Approximate values from a learned model for possibly hypothetical materials

compound & symmetry & functional & effective mass of holes [m₀] \\
\hline
Ni$_{2}$GaAlS$_{5}$ (nickel gallium aluminum sulfide) & P3m1 & ML-r2SCAN+rVV10 & 1.78 \\
AuPO$_{4}$ (gold(III) phosphate) & I-4 & ML-DFT (r2SCAN) & 4.1 \\
La$_{8}$H$_{8}$N$_{4}$Se$_{2}$ & P-1 & ML-r2SCAN+rVV10 & 2.08 \\
MgScNH$_{2}$ & P3m1 & ML-DFT (r2SCAN) & 0.58 \\
AlGeO2(AsO4) & P1 & ML-DFT (r2SCAN) & 9.4 \\
La3CeU2PO14 & P1 & ML-r2SCAN+U & 18.3 \\
Rb$_{4}$Bi$_{2}$O$_{5}$ (rubidium bismuth oxide) & Cm & ML-DFT (r2SCAN) & 9.0 \\
K4ZnPdS4 & Pccm & ML-r2SCAN+rVV10 & 2.56 \\
Ba$_{4}$HfNpS$_{8}$ (barium hafnium neptunium sulfide) & P6$_{3}$/m & ML-DFT (r2SCAN) & 7.3 \\
Ca$_{6}$Se$_{5}$S & C2/m & ML-r2SCAN+rVV10 & 0.77 \\
K14MgCdNi3As8 & P-1 & ML-DFT (r2SCAN) & 7.5 \\
Pb$_{26}$NiS$_{27}$ (lead nickel sulfide) & R3m & ML-DFT (r2SCAN) & 0.53 \\
HfGeSe$_{4}$ & Cmc2$_{1}$ & ML-r2SCAN+rVV10 & 0.55 \\
MgVO(AsO$_{4}$) & P2$_{1}$2$_{1}$2$_{1}$ & ML-DFT (r2SCAN) & 8.3 \\
FrLi$_{3}$Cl$_{4}$ (francium lithium chloride) & Cmcm & ML-DFT (r2SCAN) & 2.49 \\
Na5TlS4 & C2/c & ML-DFT (r2SCAN) & 2.44 \\
Mg$_{2}$GeTe$_{2}$Se$_{2}$ & P-1 & ML-r2SCAN+rVV10 & 0.69 \\
Sr$_{2}$As$_{2}$O$_{7}$ (strontium diarsenate) & P-1 & ML-DFT (r2SCAN) & 13.6 \\
Ca$_{3}$SnCl$_{8}$ (calcium tin chloride) & R-3 & ML-r2SCAN+rVV10 & 3.2 \\
CsRhF$_{6}$ (cesium rhodium fluoride) & R-3 & ML-DFT (r2SCAN) & 34 \\
KNaZrS$_{3}$ (potassium sodium zirconium sulfide) & P2$_{1}$/m & ML-DFT (r2SCAN) & 1.42 \\
K$_{2}$CaThSe$_{4}$ (potassium calcium thorium selenide) & P2/m & ML-r2SCAN+rVV10 & 1.26 \\
C$_{16}$H$_{14}$N$_{4}$MnO$_{6}$S$_{4}$ & P-1 & ML-r2SCAN+rVV10 & 17.7 \\
Ba$_{2}$Cu(AsO$_{4}$)$_{2}$ & C2/m & ML-r2SCAN+U & 11.5 \\
Li$_{5}$AlSi$_{2}$O$_{8}$ & C2 & ML-DFT (r2SCAN) & 7.2 \\
BaGa$_{2}$TiS$_{6}$ (barium gallium titanium sulfide) & R3 & ML-DFT (r2SCAN) & 1.16 \\
Ba$_{3}$Fe$_{2}$O$_{5}$ (barium iron oxide) & Immm & ML-r2SCAN+U & 2.10 \\
Ba$_{2}$Er$_{4}$PIrS$_{9}$ & P2$_{1}$2$_{1}$2 & ML-DFT (r2SCAN) & 3.09 \\
Na$_{2}$NiF$_{4}$ (sodium nickel fluoride) & P2 & ML-r2SCAN+U & 18.1 \\
Ba$_{2}$ThO$_{4}$ (barium thorium oxide) & Pbam & ML-DFT (r2SCAN) & 3.22 \\
full-Heusler Li$_{2}$TlBi & - & ML-DFT (r2SCAN) & 0.120 \\
RaGa2O(BO3)2 & R32 & ML-DFT (r2SCAN) & 10.5 \\